Machine-learning estimates, not calculations

Calculations on Sn on a lattice site paired with vanadium at an interstitial site in Si with surrogate hybrid DFT (HSE06) yield a pairing energy (Sn_Si^× + vanadium_i^× -> (Sn_Si-vanadium_i)^×, > 0 is attractive) of 0.12 eV.

With surrogate HSE06, we obtain for substitutional Ag on the Mg site in the first coordination shell of the H interstitial in rock-salt MgO a binding energy (positive if they attract) (Ag_Mg(-1) + H_i(-1) → Ag_Mg–H_i(-2)) of -0.12 eV.

With estimated HSE06, we obtain for a nearest-neighbor pair of interstitial copper and an extra, interstitial carbon atom in 2H-MoS2 a binding energy (positive if they attract) (between neutral defects) of 1.23 eV.

Calculations on a sodium interstitial beside a silicon atom occupying a hafnium site in monoclinic HfO2 with ML-predicted HSE06 yield a binding energy (positive if they attract) (between neutral defects) of 1.87 eV.

With ML-estimated HSE06, we obtain for Li at a Zn site next to Na on the Zn site in zinc-blende ZnS (F-43m) a binding energy of the pair in charge state -1 of 0.01 eV.

Calculations on Sn on Al's site next to interstitial vanadium (V, which isn't a vacancy) in α-Al2O3 (R-3c) with ML-hybrid DFT (HSE06) yield an E_bind for neutral defects (> 0 is attractive) of 2.24 eV.

With ML-predicted HSE06, we obtain for As on the C sublattice next to a single Sn atom replacing C in 4H-SiC an energy gain upon As_C(+1) + Sn_C(0) → As_C–Sn_C(+1) of -0.35 eV.

With ML-predicted HSE06, we obtain for a nearest-neighbor pair of a Li atom at an interstitial site and interstitial C in α-quartz SiO2 a stabilization energy of the pair in C_i(-1) + Li_i(+1) → C_i–Li_i(0) of 2.12 eV.

With ML-predicted HSE06, we obtain for Cl on O's site next to Mo on Zn's site in wurtzite ZnO a neutral-state association energy of -0.37 eV.

Calculations on Te substituting for Ge with substitutional Pd on the Ge site as its nearest neighbour in germanium with ML-predicted HSE06 yield a binding energy in the neutral charge state of 1.96 eV.

Calculations on the As_B-C_B complex in h-BN (P63/mmc) with estimated HSE06 yield a defect-pair binding energy for As_B(0) + C_B(-1) → As_B–C_B(-1) of 1.25 eV.

Calculations on Se on O's site next to a vacancy of Zn in crystalline InGaZnO4, with Ga and Zn ordered in rows with ML-estimated HSE06 yield a complex binding energy with E_F at the valence band's top of 4.36 eV.